{"formula": "Mg6Se5S", "sg": "C2/m", "xc": "ML-HSE06", "predicted E_g^dir (with SOC) [eV]": 3.05}
{"formula": "TaPtScO6", "sg": "P42nm", "xc": "ML-HSE06", "predicted E_g^dir (with SOC) [eV]": 2.89}
{"formula": "La2Y7GeTe7At9", "sg": "P21/m", "xc": "ML-r2SCAN+rVV10", "predicted E_g^dir (with SOC) [eV]": 0.56}
{"formula": "LiSm2YTe5", "sg": "Immm", "xc": "ML-HSE06", "remark": "4f levels left out", "predicted E_g^dir (with SOC) [eV]": 1.01}